1. VNb15 (Pm-3m): ML-DFT (r2SCAN) Drude plasma energy ħΩ_p 6.71 eV
2. AgCuIn2Se4 (I-42m): ML-r2SCAN+rVV10 Drude plasma energy ħΩ_p 0.58 eV
3. La3YP4 (P4bm): ML-r2SCAN+rVV10 Drude plasma energy ħΩ_p 0.49 eV
4. BInPdAl (P4/nmm): ML-DFT (r2SCAN) Drude plasma frequency calculated with r2SCAN 6.00 eV
5. MoCo3Ni3 (P21/m): ML-DFT (r2SCAN) Drude plasma energy ħΩ_p 2.92 eV
6. MgHfPt2Sb2 (Pmn21): ML-r2SCAN+rVV10 Drude plasma energy ħΩ_p 1.27 eV
7. Hf3GeC2 (P63/mmc): ML-r2SCAN, from the Fermi surface ⟨ωp⟩ 4.93 eV
8. La2IrSn (Cmcm): ML-DFT (r2SCAN) Drude plasma energy ħΩ_p 2.86 eV